Estimated by a model fitted to DFT

ML-predicted r²SCAN+rVV10 run on Pm-3m MgAu(100) on P42/mnm IrO2(100) finished: work of separation = 3.55 J/m²
ML-predicted r²SCAN+rVV10 run on Ir (111)/V2O5 (001) (shcherbinaite type) stack (remark: this method failed a lab check: a work of adhesion's change between two substrates) finished: work of separation = 0.96 J/m²
ML-predicted r²SCAN+rVV10 run on cubic Cu3TaS4 (110)/rhombohedral Ga2O3 (01-12) interface finished: work of separation = 0.74 J/m²
ML-predicted r²SCAN+rVV10 run on cubic Mo (110)/tetragonal Ca2ZnN2 (110) interface (remark: this method failed a lab check: work of separation) finished: work of separation = 2.81 J/m²
ML-predicted r²SCAN+rVV10 run on Cmcm BaPd(010) on Fd-3m Ag2MoO4(110) (remark: this method failed a lab check: work of separation) finished: work of separation = 1.95 J/m²
ML-predicted r²SCAN+rVV10 run on R-3c Al2O3(01-12) on R-3c FeBO3(10-11) finished: work of separation = 1.51 J/m²
ML-predicted r²SCAN+rVV10 run on Fm-3m Co2FeAl(111) on I41/amd TbPO4(100) (remark: this method failed a lab check: work of separation) finished: work of separation = 1.21 J/m²
ML-predicted r²SCAN+rVV10 run on rhombohedral NaYS2 (10-14)/cubic InP (110) interface finished: work of separation = 0.65 J/m²
ML-predicted r²SCAN+rVV10 run on Fm-3m BaS(100) on Fm-3m Na2S(110) finished: work of separation = 0.71 J/m²
ML-predicted r²SCAN+rVV10 run on Os (0001)/NbB (010) (CrB type) stack (remark: this method has passed no lab check, and failed one on pairs that react) finished: work of separation = 5.34 J/m²
ML-predicted r²SCAN+rVV10 run on tetragonal NbAs (101)/cubic GeTe (110) interface (remark: this method failed a lab check: work of separation) finished: work of separation = 1.57 J/m²
ML-predicted r²SCAN+rVV10 run on hexagonal Ti2GaC (10-10)/orthorhombic ZnCl2 (010) interface (remark: this method failed a lab check: work of separation) finished: work of separation = 0.93 J/m²
ML-predicted r²SCAN+rVV10 run on hexagonal Mg (10-11)/orthorhombic K2Se3 (110) interface (remark: this method failed a lab check: work of separation) finished: work of separation = 1.47 J/m²
ML-predicted r²SCAN+rVV10 run on Zr (0001)/Ta2C (01−12) (anti-CdI2 type) stack (remark: this method has passed no lab check, and failed one on pairs that react) finished: work of separation = 3.98 J/m²
ML-predicted r²SCAN+rVV10 run on cubic Ag (111)/tetragonal SnF4 (001) interface (remark: this method failed a lab check: work of separation) finished: work of separation = 0.43 J/m²
ML-predicted r²SCAN+rVV10 run on cubic PdCu3 (100)/tetragonal SnF4 (001) interface (remark: this method failed a lab check: work of separation) finished: work of separation = 0.54 J/m²
ML-predicted r²SCAN+rVV10 run on Fe (110)/TaN (11−20) (ε-TaN structure) stack (remark: this method has passed no lab check, and failed one on pairs that react) finished: work of separation = 3.18 J/m²
ML-predicted r²SCAN+rVV10 run on I-42m Cu2ZnGeSe4(101) on Ibam Ba2ZnSb2(110) finished: work of separation = 1.01 J/m²
ML-predicted r²SCAN+rVV10 run on P42/mnm RuO2(101) on R-3m Sb(0001) finished: work of separation = 0.66 J/m²
ML-predicted r²SCAN+rVV10 run on cubic K (110)/GaSe (0001) [P-6m2] interface (remark: this method failed a lab check: work of separation) finished: work of separation = 0.5 J/m²
ML-predicted r²SCAN+rVV10 run on rhombohedral ZnPdF6 (0001)/rhombohedral ZnSnF6 (01-12) interface finished: work of separation = 0.21 J/m²
ML-predicted r²SCAN+rVV10 run on TaN (10-10) [P-6m2]/orthorhombic SrNbO3 (101) interface finished: work of separation = 2.35 J/m²
ML-predicted r²SCAN+rVV10 run on rhombohedral Sb (0001)/tetragonal FePt (001) interface finished: work of separation = 2.29 J/m²
ML-predicted r²SCAN+rVV10 run on monoclinic CuAl (10-1)/tetragonal WSi2 (101) interface finished: work of separation = 2.93 J/m²
ML-predicted r²SCAN+rVV10 run on hexagonal NbN (10-10)/cubic SrSe (100) interface (remark: this method failed a lab check: work of separation) finished: work of separation = 0.69 J/m²
ML-predicted r²SCAN+rVV10 run on Fd-3m Gd2Ti2O7(110) on Fm-3m Rb2PbCl6(110) finished: work of separation = 0.87 J/m²
ML-predicted r²SCAN+rVV10 run on orthorhombic Ba3P4 (010)/rhombohedral CaSnO3 (10-14) interface finished: work of separation = 0.83 J/m²
ML-predicted r²SCAN+rVV10 run on Pm-3m TiRe(110) on Pnma Ir3Si4(100) finished: work of separation = 4.34 J/m²
ML-predicted r²SCAN+rVV10 run on Pm-3m PrMg(110) on F-43m ThNiSn(100) (remark: this method failed a lab check: work of separation) finished: work of separation = 1.9 J/m²
ML-predicted r²SCAN+rVV10 run on rhombohedral MoS2 (0001)/rhombohedral KSmS2 (0001) interface finished: work of separation = 0.24 J/m²
ML-predicted r²SCAN+rVV10 run on hexagonal Hf (10-11)/cubic Cu3NbS4 (110) interface (remark: this method failed a lab check: work of separation) finished: work of separation = 2.49 J/m²
ML-predicted r²SCAN+rVV10 run on cubic Cs (110)/orthorhombic BaCu2Se2 (001) interface (remark: this method failed a lab check: work of separation) finished: work of separation = 1.06 J/m²